According to ML-r2SCAN+rVV10 shifted to the HSE06 gap, C2H8CuBiN2O4 in P21/c has a V-number of 24.4.
At the ML-r²SCAN level, Ta4TiTe4S3 in P21/c shows an imaginary part of the interband dielectric function at 1.25 eV of 15.2.
According to ML-r2SCAN+U, orthorhombic perovskite ScCrO$_3$ has a phonon contribution to the Helmholtz free energy (T = 100 K) of 72.7 meV atom⁻¹.
According to ML-r²SCAN, La$_2$Cu$_2$Sn in P4/mbm has a wavelength of the reflectance dip of 508 nm.
At the ML-r2SCAN+U level, Ni$_{30}$FeCrO$_{32}$ in Pmmm shows a magnetization M of 0.051 μB/atom.
According to ML-r2SCAN+rVV10, NiBi$_3$ in Pnma has a zero-point energy of 16.1 meV atom⁻¹.
At the ML-r2SCAN+rVV10 level, Ba$_3$SbN in P6$_3$/mmc (calculated at 300 K) shows a lattice thermal conductivity κ$_l$ in the c direction of 2.58 W m⁻¹ K⁻¹.
At the ML-r²SCAN level, CuTi$_{27}$N$_{21}$ in Cm shows an imaginary part of the interband dielectric function at 1.5 eV of 26.4.
According to ML-r2SCAN+rVV10, TaHf$_4$Te$_8$ in R-3m has a Poisson ratio (ν) of 0.211.
At the ML-r²SCAN level, LaPdPt in P-6m2 shows a R at λ = 633 nm of 47.7 %.
At the ML-r²SCAN level, ScAu$_6$As in P4/mmm shows a ρλ product along the least favorable axis of 19.0 ×10⁻¹⁶ Ω m².
According to ML-r2SCAN+SOC, CsNaBe2P2 in P-1 has a conduction-band spin splitting of 0.0 meV.